Estimates from a network trained on simulations (not simulated directly):

* Cu1 Fe1 Mg30 O32 (P4/mmm), at a temperature of 300 K: ML-r2SCAN+U heat capacity at constant volume (C$_v$) 3.3 MJ/(m³ K)
* As1 Ba1 Ca1 P1 Zn1 (Cmc2$_1$), at a temperature of 300 K: ML-DFT-r2SCAN heat capacity at constant volume (C$_v$) 1.5 MJ/(m³ K)
* As2 Cu2 Mg1 O8 (P1), at a temperature of 300 K: ML-DFT-r2SCAN heat capacity at constant volume (C$_v$) 2.6 MJ/(m³ K)
* Be1 Br2 O6 (P2$_1$), at a temperature of 300 K: ML-DFT-r2SCAN heat capacity at constant volume (C$_v$) 2.1 MJ/(m³ K)
* Ca1 Mo1 O6 Sr2 (C2/m), at a temperature of 300 K: ML-DFT-r2SCAN heat capacity at constant volume (C$_v$) 2.4 MJ/(m³ K)
* F6 Ge2 Mn1 (P2$_1$/c), at a temperature of 300 K: ML-r2SCAN+U heat capacity at constant volume (C$_v$) 2.2 MJ/(m³ K)
* FrNbF6 (R-3), at 300 K: ML-DFT-r2SCAN heat capacity at constant volume (C$_v$) 1.8 MJ/(m³ K)
* Au2 Cl8 Mg1 (I422), at a temperature of 300 K: ML-DFT-r2SCAN heat capacity at constant volume (C$_v$) 1.5 MJ/(m³ K)
* CaCeNb2O8 (C2), at 300 K: ML-DFT-r2SCAN heat capacity at constant volume (C$_v$) 2.6 MJ/(m³ K)
* BaSrSn6O8 (Pc), at 300 K: ML-DFT-r2SCAN heat capacity at constant volume (C$_v$) 1.9 MJ/(m³ K)
* Ga1 Nb1 O14 Sr4 W2 (P2$_1$/c), at a temperature of 300 K: ML-DFT-r2SCAN heat capacity at constant volume (C$_v$) 2.6 MJ/(m³ K)
* hafnium germanate (HfGeO$_4$) (P1), at a temperature of 300 K: ML-DFT-r2SCAN heat capacity at constant volume (C$_v$) 2.8 MJ/(m³ K)